Approximate values from a learned model for known or invented materials.

Task: estimate the ML-r²SCAN result for monoclinic Ba3Sr6Mn4Bi2Pt5 (space group Cc).
Answer: modulus of rigidity 19.1 GPa

Q: What does ML-r²SCAN give for the (10-14) surface of Ba2NF (space group R-3m)?
A: The surface energy σ is 0.32 J/m2.

Task: estimate the ML-r²SCAN+U result for monoclinic BiFe3O6 (space group Pm).
Answer: hole mass 2.29 mₑ

Q: What does ML-r²SCAN+rVV10 give for a-Si27.3La7.3O65.5 (remark: a learned potential made the glass)?
A: The energy of formation ΔEf is -3.15 eV per atom.

Q: What does ML-r²SCAN+rVV10 give for amorphous aluminum-germanium-selenium (28 at.% Al, 37 at.% Ge and 35 at.% Se) (remark: a learned potential made the glass)?
A: The energy of formation ΔEf is -0.46 eV per atom.

Task: estimate the ML-r²SCAN result for the (10-11) surface of LiCe3Se4 (space group P-3m1).
Answer: WF 2.94 eV

Q: What does ML-r²SCAN give for cubic Cs2RbCoF6 (space group Fm-3m)?
A: The estimated VBM–CBM gap is 1.91 eV.

Task: estimate the ML-r²SCAN+rVV10 result for rhombohedral Zn2Te2SO7 (space group R32).
Answer: conduction-band effective mass 1.33 mₑ

Task: estimate the ML-r²SCAN+rVV10 result for Pm-3m HoMg(100) on Pnnm CuSe2(010) (remark: this method failed a lab check).
Answer: work of separation 4.77 J/m2

Task: estimate the ML-r²SCAN with HSE06's shift result for a-Y35.6B4.4O60 (remark: a learned potential made the glass; this method failed a lab check).
Answer: estimated Tauc optical gap 5.32 eV

Q: What does ML-r²SCAN+rVV10 give for LaSb3Te6 (space group R-3m) (remark: without LO-TO splitting)?
A: The maximum zone-center phonon frequency (no LO-TO splitting) is 168 1/cm.

Task: estimate the ML-HSE06 result for monoclinic C14H19ClO (space group P21).
Answer: estimated VBM–CBM gap 4.93 eV